# ML estimates for known or invented materials (not first-principles results)

With ML-r2SCAN with HSE06's shift, we obtain for a-Si0.42Nb0.37Zr0.21O2.185 (remark: a learned potential made the glass; this method failed a lab check) an index of refraction at 633 nm of 1.86.
With ML-r2SCAN+rVV10, we obtain for the Sn-Bi compound SnBi2 (C2/m) an elastic constant C11 of 84 GPa.
With ML-r²SCAN, we obtain for the Y-Mg-Rh-Mn compound Y2MgRh4Mn (R-3m) an opaque-surface solar absorptance α_sol of 40 %.
With ML-r2SCAN shifted to the HSE06 gap, we obtain for Na2YbWO4(PO4) (P21) an E_onset (direct absorption, α = 10/μm) of 6.0 eV.
Calculations on tetragonal AlGaAs2(001) [zincblende (100)] deposited on orthorhombic AlInN2(100) [wurtzite (11-20)] with ML-r2SCAN+rVV10 yield a d_min (film–substrate) of 1.9 Å.
With ML-r2SCAN+U, we obtain for SrAm2Ti2O7 (strontium americium titanium oxide) (I4/mmm) a reflectivity at the dip of 9 %.
Calculations on Mg6V3GeO11 (P1) with ML-r2SCAN+U yield a density of states effective mass of holes of 12 m_e.
Calculations on Sr2Sb2S5 (Ima2) with ML-r2SCAN+rVV10 yield an estimated hydrostatic deformation potential of the lowest direct gap (dE/d ln V) of 3.8 eV.